Crystal, Space group, Case, Method, Remark, Result
NaCl·2H2O, P2_1/c, "H_i, under the most favorable growth conditions for the defect", ML-r2SCAN with HSE06 band edges, further charges may be stable, formation energy (EF = Eg/2) 1.38 eV
silicon diphosphide (SiP2), Pa-3, -, ML-DFT-r2SCAN, -, electrical resistivity at 300 K 20.9 μΩ·cm